# Machine-learning estimates

## Li2SnPbSe6 in P-1
ML-r2SCAN and r2SCAN+rVV10 results
ε(0): 21

## InSbSe₃ in P2₁/m
ML-r2SCAN results
ε(0): 32

## Ba₃CaHf₄O₁₂ in Pm
ML-PBE0 results
ε(0): 36

## Al₂CuMnO₄ in P6̄m2
ML-r2SCAN results
ε(0): 10

## HgMg₂Te₃ in Cmc2₁
ML-r2SCAN and r2SCAN+rVV10 results
ε(0): 10

## Al₂Ga₂P₄SeZn in P1̄
ML-r2SCAN results
ε(0): 10

## NaInTi2O6 in Pmn21
ML-r2SCANh results
ε(0): 65

## Al₃MgN₅Si in Cm
ML-r2SCAN results
ε(0): 8

## CaGaGeN₃ in P2₁
ML-r2SCAN results
ε(0): 12

## perovskite CoInO₃ in Pnma
ML-r2SCANh results
ε(0): 19

## AlO₄Ta in C2/m
ML-r2SCAN results
ε(0): 12

## La3YCu2O8 in I23
ML-r2SCAN results
ε(0): 25